Estimated by a model fitted to DFT

formula; space group; case; method; remark; result
wurtzite ZnO; -; nearest-neighbour configuration of Mg on the Zn sublattice and C at a site normally held by O; ML-estimated HSE06; shallow levels aren't counted; ε(+2/+1) referenced to the valence band edge 0.86 eV
wurtzite AlN; -; Cd_Al-Cl_N complex; ML-HSE06; -; binding energy (positive if they attract) (between neutral defects) 4.97 eV
diamond; -; interstitial Ti atom in charge state +2; ML-HSE06; -; long-range migration barrier 2.2 eV
In0.5Ga0.5As, with In and Ga in alternate (001) planes (the real alloy is mostly random); -; nearest-neighbor pair of tantalum on the gallium site and an aluminum atom occupying an indium site; estimated HSE06; shallow levels aren't counted; thermodynamic +1/0 level above the valence band 0.6 eV
cubic In2O3; -; C at a site normally held by In in the first coordination shell of one Ti atom in place of a host In atom; ML-estimated HSE06; -; binding energy for E_F pinned at the conduction band's bottom 0.24 eV
zinc-blende SiGe; -; Y_Ge-V_Ge pair, an ordered alloy; ML-HSE06; shallow levels aren't counted; transition level above valence band (+1/0) 0.2 eV
bulk 2H-WS2; -; P_S-Zn_W pair; ML-predicted HSE06; -; complex binding energy with E_F at the conduction band's bottom -1.2 eV
diamond cubic Si; -; Pd_Si-Sn_Si pair; ML-estimated HSE06; -; defect-pair binding energy for Pd_Si(0) + Sn_Si(0) → Pd_Si–Sn_Si(0) 0.24 eV
monoclinic HfO2; -; N_i defect directly beside an interstitial Mn atom; ML-estimated HSE06; -; binding energy (positive if they attract) (Mn_i(+3) + N_i(+2) → Mn_i–N_i(+5)) -0.93 eV
monoclinic ZrO2; P21/c; complex of P in place of one O atom and a Sn atom occupying a Zr site; estimated HSE06; -; binding energy (positive if they attract) (Fermi level at the conduction band's bottom) -0.04 eV
bixbyite Sc2O3; -; Nb at a site normally held by Sc adjacent to the C-on-O substitution; estimated HSE06; shallow levels aren't counted; charge transition level (+8/+6) below the conduction band minimum 3.96 eV
hexagonal La2O3; P-3m1; O on the La sublattice in the first coordination shell of an interstitial Mn atom; ML-HSE06; -; energy released by the reaction O_La(+1) + Mn_i(+4) → O_La–Mn_i(+5) 0.99 eV
anatase TiO2; I41/amd; manganese replacing a titanium atom paired with niobium replacing a titanium atom; surrogate HSE06; shallow levels aren't counted; energy of the +1/0 transition above the valence band top 2.21 eV
zinc-blende BAs; -; complex of O at an As site and Se on the As site; estimated HSE06; shallow levels aren't counted; ε(+2/+1) above the valence band maximum 0.17 eV
4H-SiC; P63mc; Sb at a site normally held by Si and a single N interstitial side by side; ML-HSE06; -; binding energy, neutral complex from neutral partners 1.58 eV
InGaZnO4; P2/m; single Na atom replacing In paired with substitutional Sr on the In site at nearest-neighbour distance, an ordered alloy; surrogate HSE06; shallow levels aren't counted; location of ε(-2/-3) above the valence band edge 1.6 eV
θ-Al2O3; -; Fe in interstitial configuration carrying total charge 0; estimated r2SCAN; -; long-range migration barrier 0.17 eV
α-quartz SiO2; -; complex of a Cu atom at an interstitial site and a Cu_i interstitial; surrogate HSE06; -; complex binding energy for total charge -2 0.05 eV
rhombohedral LaAlO3; -; nearest-neighbor pair of potassium replacing an aluminum atom and chlorine at an oxygen site; ML-HSE06; -; neutral complex dissociation energy 4.76 eV
zinc-blende ZnTe; -; Br on Te's site next to interstitial Cr; ML-estimated HSE06; -; binding energy (attraction positive) for Br_Te(+1) + Cr_i(+1) → Br_Te–Cr_i(+2) -0.11 eV
Ru; P63/mmc; Cl migration by the vacancy mechanism, hcp, on Ru's site, paired with a vacancy of Ru; ML-predicted r2SCAN; -; kinetic barrier to long-range diffusion 1.81 eV
BN; F-43m; Zr_B-O_i pair; ML-HSE06; -; binding energy of the pair in charge state -1 3.42 eV
rock-salt magnesia; -; interstitial Co atom next to an interstitial vanadium atom; surrogate HSE06 hybrid DFT; shallow levels aren't counted; transition level above valence band (+2/+1) 4.8 eV
molybdenite (MoS2); P63/mmc; Fe substituting for Mo paired with an extra, interstitial Fe atom; surrogate HSE06; -; complex binding energy, Fe_Mo(0) + Fe_i(+2) → Fe_Mo–Fe_i(+2) 0.19 eV